Compound & Space group & Method & Remark & Result \\
\hline
tetragonal silver indium iodide (AgInI4) & P-42c, tetragonal & ML-r²SCAN & - & non-SOC r2SCAN band gap 2.26 eV \\
triclinic strontium niobium oxide (Sr4Nb2O9) & P-1, triclinic & ML-r²SCAN & - & density ρ 5.14 g/cm^3 \\
Ca(001) on a MoN-ended δ-MoN-type MoN(11−20) substrate & - & ML-r²SCAN+rVV10 & this method failed a lab check & wetting angle 0 degrees \\
ErBi2O4Cl & P4/mmm & ML-r²SCAN & - & hole effective mass mh* in the (001) plane 1.06 m₀ \\
tetragonal La2Pd4Ca3Al intermetallic & P-4m2, tetragonal & ML-r²SCAN & - & R at λ = 450 nm 40.6 % \\
orthorhombic SrAuSF & Cmme, orthorhombic & ML-HSE06 & - & estimated lowest direct energy gap with spin–orbit effects 2.27 eV \\
orthorhombic silver tin selenide (Ag2SnSe3) & Fdd2, orthorhombic & ML-r²SCAN+rVV10 shifted to the HSE06 gap & - & refractive index at 589 nm for light polarized along c 3.22 \\
monoclinic magnesium aluminum hydride (MgAlH5) & P21/c, monoclinic & ML-r²SCAN & - & hole effective mass along the c axis 1.02 m₀ \\